However they are worded, all statements below give machine-learned estimates of the named method's results, not calculations or measurements. Some random noise has been added.

ML-predicted HSE06 | a single B interstitial captured by a vacancy left by a missing Sn atom in litharge-type SnO | neutral-pair binding energy (positive when the pair is more stable than its separate neutral parts) | 3.3 eV
For the relaxed work of adhesion of the Pb(111)/B-ended aluminium diboride-type ZrB2(0001) interface after the addition of 1.0e15 O atoms per square centimetre (remark: not checked against measurements), ML-predicted r2SCAN yields 0.0 J/m².
With the ML-predicted HSE06 functional, the defect-pair binding energy for one Hf atom in an interstitial position and a substitutional Mn atom in adjacent positions in the Ge (Fd-3m) lattice (remark: all defects neutral) works out to about 2.9 eV.
The ML-predicted r2SCAN number for the segregation energy per atom (most stable interface position minus a position inside the semiconductor) of W at an interstitial site at the interface of amorphous SiO2 on Si(001) (remark: an idealized interface; a learned potential made the glass) is 0.3 eV.
